Neural-network predictions for materials that may not exist.

a-In2O3-Ga2O3-MgO-ZnO (molar ratio 41.9:29.1:22.2:6.8); ML-r2SCAN meta-GGA (remark: a learned potential made the glass); low-frequency dielectric constant: 14
Al0.5In0.5As/GaAs interface on InP(001); ML-HSE06+SOC (remark: this method failed a lab check); barrier height for electrons going from In0.5Al0.5As to GaAs: -0.3 eV
NiSe3I [Pmna]; ML-r2SCAN meta-GGA; conduction-band effective mass: 1.5 mₑ
amorphous Hf7Te76Se17; ML-r2SCAN+rVV10 (remark: a learned potential made the glass); ΔE_f: 0.0 eV per atom